ML estimates for known or invented materials (not first-principles results):

With ML-r2SCAN+rVV10, we obtain for Cs4Hg2SnGeTe8 (P-1) an isotopically pure average lattice thermal conductivity at 300 K (r2SCAN, BTE) of 0.240 W/mK.